Neural-network predictions for possibly hypothetical materials

- a-Fe₇₁Si₁₂B₉Ta₈: ML-DFT-r2SCAN (remark: a learned potential made the glass) energy of formation ΔE_f 0.0 eV per atom
- Hf2Ni2Rh4B (I4/mmm), (101) surface: ML-DFT-r2SCAN electron work function 4.5 eV
- cubic MgS(100) on a wurtz-stannite Cu₂ZnSiS₄(110) substrate: ML-r2SCAN+rVV10 (remark: this method failed a lab check) interface separation energy 0.4 J m⁻²
- Al₂O₃–MoNi interface, with 7 O/nm² at the interface: ML-DFT-r2SCAN (remark: a learned potential made the glass) unrelaxed W_sep 1.9 J m⁻²